Surrogate-model predictions:

formula	space group	case	theory	remark	result
bilayer Zr2S	-	-	ML-r²SCAN+rVV10	this method failed a lab check	reversible work of separation per unit interface area 0.441 J/m²
ZnSb2O6(101)/K2PtS2(001) heterojunction	-	-	ML-r²SCAN+rVV10 with HSE06 band edges	-	hole barrier from the film into the substrate -2.57 eV
Bi31TcSn16S32	I-42m	-	ML-r²SCAN+rVV10	-	formation energy from the elements -0.28 eV per atom
SrNiO2	Cmcm	Zr on Sr's site	ML-DD-RSH-CAM	further charges may be stable	donor level (+/0) above E_v 2.75 eV